A fitted model's guesses for real and hypothetical materials (not first-principles results):

Calculations on an a-Si0.8Al0.2O1.63N0.18 gate dielectric on GaN with ML-r2SCAN with hybrid band edges (remark: a learned potential made the glass; this method failed a lab check) yield an electron barrier of 3.8 eV.
With an ML model of a dielectric-dependent hybrid with spin–orbit coupling, we obtain for a PbHfxTi1−xO3 (x = 0.75)/PbZrxTi1−xO3 (x = 0.5) heterostructure, strained to Sr0.5Ca0.5ZrO3 (001) (remark: this method failed a lab check) an electron barrier from the first layer into the second of 0.1 eV.
Calculations on Au in Pd at 750 K with ML-r2SCAN yield a free energy of segregation to grain boundaries of -0.1 eV.
Calculations on substitutional Hf on the Ta site in orthorhombic Ta2ZnO6 in Pbcn (defect formation energy minimized over growth conditions) with ML-r2SCAN with HSE06 band edges (remark: further charges may be stable) yield a formation energy with Fermi level in mid gap of 0.2 eV.
Calculations on the crystalline Nb3WC4/a-ZrO2 interface with ML-r2SCAN (remark: a learned potential made the glass; this method failed a lab check) yield an effective work function of 4.1 eV.
With ML-r2SCAN, we obtain for orthorhombic CdSeO4 in Pbcn (300 K) an isotopically pure lattice thermal conductivity of 1.9 W/(m K).
Calculations on the (001) surface of Ni3MgPt2 in P2/m with ML-r2SCAN yield an adsorption energy of O by r2SCAN of 0.7 eV.
Calculations on monoclinic CdHAsTeO6 in P2_1 with ML-r2SCAN yield a predicted band gap of 3.4 eV.